# Neural-network predictions for real and hypothetical materials

We ran ML-r2SCAN on Bi3Zn2V3O14 (R-3m) and found that its universal anisotropy index is 0.29.

When AlCoRe₂O₈ (No. 109) is calculated with ML-r2SCAN+U, the volume is 10.3 Å³/atom.

When Sr(Ba) in Ba₂BiInS₅ (No. 36) (at the chemical potential limit most favorable to the defect) is calculated with ML-r2SCAN+rVV10 with HSE06 band edges (remark: further charges may be stable), the formation energy with Fermi level at valence band top (charge 0) is 0.17 eV.

When Rb₂GeSe₃ (No. 2) is calculated with ML-r2SCAN+rVV10 and r2SCAN, the electron polaron binding is 57 meV.

We ran ML-r2SCAN on Co₄AsSeS₂ (No. 119) and found that its reflectance (650 nm) is 57.3 %.

We ran ML-r2SCAN on CoNiAl2 (Cmcm) and found that its interband ε2 (0.5 eV) is 20.0.

When Ta₄Ga₃Ir₃Rh₅ (No. 139) is calculated with ML-r2SCAN, the interband ε2 (3 eV) is 24.1.

When Pb2O3 (P21/m) (at 300 K) is calculated with ML-r2SCAN+rVV10, the lattice thermal conductivity in 100 nm grains is 1.94 W/(m K).

When Nb₁₄MnGe (No. 14) is calculated with ML-r2SCAN, the resistivity times mean free path along worst axis is 17.6 ×10⁻¹⁶ Ω m².

When Ca3SiRh (C2/m) is calculated with ML-r2SCAN, the interband ε2 (3 eV) is 7.37.

When Au₄VAl₃ (No. 51) is calculated with ML-r2SCAN, the states at the Fermi level is 0.321 per eV per atom.

We ran ML-r2SCAN+rVV10 on C6H8CuIN2 (P21/c) and found that its estimated gap slope with log volume is 0.26 eV.